Estimates for ideal, clean interfaces

Q: What does estimated r2SCAN+rVV10 give for Pmmn RuB2(001) on Fm-3m Pt(100)?
A: The interface separation energy is 4.7 J/m2.

Q: What does estimated r2SCAN+rVV10 give for P-3m1 CaMg2N2(0001) on P-3m1 MgI2(0001)?
A: The interface separation energy is 0.2 J/m2.

Task: estimate the estimated r2SCAN+rVV10 result for Pnma Co2Si(001) on P6/mmm MgB2(10-11).
Answer: interface separation energy 3.4 J/m2

Q: What does estimated r2SCAN+rVV10 give for the P63/mmc Pt2Si3 (0001)/Fm-3m Pd (100) interface?
A: The interface separation energy is 4.3 J/m2.

Q: What does estimated r2SCAN+rVV10 give for the Fm-3m TaN (100)/Fm-3m RbCl (100) interface (remark: this method failed a lab check: work of separation)?
A: The interface separation energy is 0.3 J/m2.

Task: estimate the estimated r2SCAN+rVV10 result for the Pm-3m TmTl (110)/Fm-3m Rh (111) interface.
Answer: interface separation energy 3.8 J/m2

Task: estimate the estimated r2SCAN+rVV10 result for Al(001) on PdCoO2(01−12) (delafossite structure) (remark: this method has passed no lab check, and failed one on pairs that react).
Answer: work of interfacial separation per unit area 2.8 J/m2

Q: What does estimated r2SCAN+rVV10 give for Pnma Co2Si(100) on P42/nmc ZrO2(100) (remark: this method failed a lab check: work of separation)?
A: The interface separation energy is 2 J/m2.